Rough figures, taken from calculations and perturbed at random.

The approximate r2SCAN+rVV10 with HSE06 band edges number for the conduction offset (film less substrate) of cubic InP (110) on an orthorhombic AlInN₂ (100) [wurtzite (11-20)] substrate is -0.48 eV.
Approximate PBE0 predicts the transition level above valence band (-2/-4) for P on Si's site next to P on Si's site in beta-Si3N4 (P63/m) (remark: some electrons of P_Si–P_Si(-4) may be the host's own; P_Si–P_Si(-4) may not be converged) to be 5.70 eV.
The entry for a fluorine–boron defect pair (F_O–B_Si) in zircon-type HfSiO₄ records the approximate DFT (r2SCAN) lowest energy found relative to the nearest pair (charge 0, 3.3 Å apart) as about 1.3 eV.
Estimated transition level above valence band (+2/0) for an oxygen–carbon defect pair (Oᵢ–C_Si) in β-Si₃N₄ (P6₃/m) (remark: C_Si–O_i(+2) can rearrange into a lower defect; C_Si–O_i(0) can rearrange into a lower defect; C_Si–O_i can rearrange into a lower defect; the host may rearrange around C_Si–O_i(+2)) (approximate hybrid DFT (HSE06)): about 0.4 eV.
